Estimated by a model fitted to DFT

## Sc(0001) bonded to SrF$_2$(110) (fluorite type)
estimated r²SCAN+rVV10 results
remark: this method failed a lab check: a work of adhesion's change between two substrates
separation work: 0.84 J/m^2

## Fm-3m Co(110) on P63/mmc MnTe(0001)
estimated r²SCAN+rVV10 results
remark: this method failed a lab check: work of separation
ideal work of separation (W$_{sep}$): 1.78 J/m^2